Values estimated by a neural network for materials that may not exist

intermetallic Ca2Pd2Pt [C2/c, #15] by ML-r2SCAN → predicted band gap 0.00 eV
Na2Th3Co14Si6B8 [I4/mmm] by ML-r2SCAN → predicted band gap 0.00 eV
Y2ZrO5 (yttrium zirconium oxide) [Pnma, #62] by ML-r2SCAN → predicted band gap 3.84 eV
BeIrSbSe2 [Pca21] by ML-r2SCAN+rVV10 → predicted band gap 1.47 eV
Li16 N8 O1 Ta2 [R-3, #148] by ML-PBEsol → predicted band gap 3.49 eV
intermetallic BaRhRuGa2 [I-4m2, #119] by ML-r2SCAN → predicted band gap 0.00 eV
Ba2TiSe4 (barium titanium selenide) [P1, #1] by ML-r2SCAN → predicted band gap 1.85 eV
intermetallic La2CoRuIn2 [P-4m2, #115] by ML-r2SCAN → predicted band gap 0.00 eV
Be4 C6 K6 O19 [R-3, #148] by ML-r2SCAN → predicted band gap 5.35 eV
Cu2ZnGeS2Se2 [C2] by ML-r2SCAN → predicted band gap 0.52 eV
Ga1 La1 Mn4 Mo2 N2 [P1, #1] by ML-r2SCAN → predicted band gap 0.00 eV
Cd7 P4 Sb15 Sr14 [P31, #144] by ML-r2SCAN+rVV10 → predicted band gap 0.00 eV
Ag2 Ge3 La3 Se13 [C2/c, #15] by ML-r2SCAN → predicted band gap 0.00 eV
Ca4Zn9Cd3S16 (calcium zinc cadmium sulfide) [Pmn21, #31] by ML-r2SCAN → predicted band gap 2.54 eV
intermetallic Ag7Zn4Al [C2/m, #12] by ML-r2SCAN → predicted band gap 0.00 eV
ZnSn2Br6 (zinc tin bromide) [Cm, #8] by ML-r2SCAN+D4 → predicted band gap 2.89 eV